Estimates, from a fitted model

compound | ML-estimated static permittivity
ReTe2 | 18.9
BiNO4 | 21.3
CaGd2Sc2O7 | 25.5
Lu0.2Hg0.8O | 10.4
Sr4GaTaO8 | 17.9
RbDySiO4 | 9.7
PbTi0.76Mo0.24O3 | 177
Sr2PrNbO6 [C2/m] | 33.7